Surrogate-model predictions for real and hypothetical materials (not calculations).

AsBa3N [#194], calculated at 300 K; ML-r2SCAN+rVV10; median velocity of the phonons responsible for heat conduction: 1.97 km/s